Estimated by a model fitted to DFT

{"compound": "orthorhombic Y3GaO6(110) covered by face-centered cubic Rh(111)", "method": "surrogate r2SCAN+rVV10", "remark": "this method failed a lab check: work of separation", "work of separation [J m⁻²]": 1.33}
{"compound": "tetragonal BaTe3(001) covered by rock-salt NiO(100)", "method": "surrogate r2SCAN+rVV10", "work of separation [J m⁻²]": 0.54}
{"compound": "monoclinic TaS3(10-2) covered by orthorhombic MoGe2(101)", "method": "surrogate r2SCAN+rVV10", "work of separation [J m⁻²]": 1.29}
{"compound": "orthorhombic SrGd2O4(001) covered by orthorhombic LaYO3(001)", "method": "surrogate r2SCAN+rVV10", "work of separation [J m⁻²]": 1.55}
{"compound": "P63/mmc Ti3SiC2(0001) on I41/amd TaBO4(110)", "method": "surrogate r2SCAN+rVV10", "remark": "this method failed a lab check: work of separation", "work of separation [J m⁻²]": 3.59}
{"compound": "P6/mmm AlB2(0001) on I-42m Cu2CdGeTe4(001)", "method": "surrogate r2SCAN+rVV10", "remark": "this method failed a lab check: work of separation", "work of separation [J m⁻²]": 0.89}
{"compound": "body-centered cubic W(111) covered by rhombohedral PtTe(0001)", "method": "surrogate r2SCAN+rVV10", "work of separation [J m⁻²]": 2.18}
{"compound": "Pmmn Cu3Ge(001) on I41/amd Mo2N(100)", "method": "surrogate r2SCAN+rVV10", "work of separation [J m⁻²]": 2.8}
{"compound": "orthorhombic Pd2B(101) covered by fcc Cu(110)", "method": "surrogate r2SCAN+rVV10", "work of separation [J m⁻²]": 3.11}
{"compound": "cubic NiAl(110) covered by tetragonal TaRu(101)", "method": "surrogate r2SCAN+rVV10", "work of separation [J m⁻²]": 4.19}
{"compound": "Fm-3m Fe3Si(100) on P-6m2 WC(10-10)", "method": "surrogate r2SCAN+rVV10", "work of separation [J m⁻²]": 6.02}
{"compound": "rhombohedral InF3(0001) covered by face-centered cubic Pd(111)", "method": "surrogate r2SCAN+rVV10", "remark": "this method failed a lab check: work of separation", "work of separation [J m⁻²]": 0.81}
{"compound": "orthorhombic Zr3AlN(010) covered by cubic MgPd(100)", "method": "surrogate r2SCAN+rVV10", "work of separation [J m⁻²]": 4.18}
{"compound": "Cu3Au-type NbIr3(111) covered by tetragonal Mo5Si3(101)", "method": "surrogate r2SCAN+rVV10", "work of separation [J m⁻²]": 4.91}
{"compound": "P42/mnm MoO2(100) on I41/amd Mg2NF(101)", "method": "surrogate r2SCAN+rVV10", "remark": "this method failed a lab check: work of separation", "work of separation [J m⁻²]": 1.07}
{"compound": "rhombohedral RbSmSe2(10-11) covered by trigonal La2O2Se(01-11)", "method": "surrogate r2SCAN+rVV10", "work of separation [J m⁻²]": 0.67}
{"compound": "orthorhombic ScAlN2(100) [wurtzite (11-20)] covered by marcasite-type NiSb2(010)", "method": "surrogate r2SCAN+rVV10", "remark": "this method failed a lab check: work of separation", "work of separation [J m⁻²]": 0.89}
{"compound": "P42/mnm MgF2(110) on F-43m TmNiSb(100)", "method": "surrogate r2SCAN+rVV10", "work of separation [J m⁻²]": 0.9}
{"compound": "cubic FeNi3(111) covered by hexagonal YCu5(0001)", "method": "surrogate r2SCAN+rVV10", "work of separation [J m⁻²]": 3.86}
{"compound": "W5Si3-type V5Si3(110) covered by hexagonal FeSn(10-10)", "method": "surrogate r2SCAN+rVV10", "work of separation [J m⁻²]": 3.05}
{"compound": "hexagonal GaN(0001)B covered by hexagonal MoS2(0001)", "method": "surrogate r2SCAN+rVV10", "work of separation [J m⁻²]": 0.49}
{"compound": "R-3m KDyS2(0001) on Cmc21 BaZnF4(010)", "method": "surrogate r2SCAN+rVV10", "work of separation [J m⁻²]": 0.26}
{"compound": "body-centered cubic Nb(110) covered by CrSi2-type NbGe2(10-10)", "method": "surrogate r2SCAN+rVV10", "work of separation [J m⁻²]": 3.61}
{"compound": "Fm-3m Pt(100) on Pnma YScO3(001)", "method": "surrogate r2SCAN+rVV10", "remark": "this method failed a lab check: work of separation", "work of separation [J m⁻²]": 1.98}
{"compound": "monoclinic Co2Al9(101) covered by hexagonal Ru(10-10)", "method": "surrogate r2SCAN+rVV10", "work of separation [J m⁻²]": 4.42}
{"compound": "tetragonal AlInP2(112) [zincblende (110)] covered by stannite-type Ag2ZnSnS4(001)", "method": "surrogate r2SCAN+rVV10", "work of separation [J m⁻²]": 0.55}
{"compound": "3C-Ag(110) covered by tetragonal Ta2Si(112)", "method": "surrogate r2SCAN+rVV10", "work of separation [J m⁻²]": 2.59}
{"compound": "CaCu5-type ThIr5(0001) covered by B2 NdZn(111)", "method": "surrogate r2SCAN+rVV10", "work of separation [J m⁻²]": 4.68}
{"compound": "orthorhombic SrCaSi(100) covered by orthorhombic P(010)", "method": "surrogate r2SCAN+rVV10", "work of separation [J m⁻²]": 1.03}
{"compound": "Im-3m W(110) on P-6m2 WN(10-12)", "method": "surrogate r2SCAN+rVV10", "work of separation [J m⁻²]": 5.29}
{"compound": "B2 YbIn(100) covered by cubic ZrMo2(110)", "method": "surrogate r2SCAN+rVV10", "work of separation [J m⁻²]": 3.08}
{"compound": "B1 LiF(100) covered by tetragonal Cu2ZnSnSe4(100)", "method": "surrogate r2SCAN+rVV10", "work of separation [J m⁻²]": 0.11}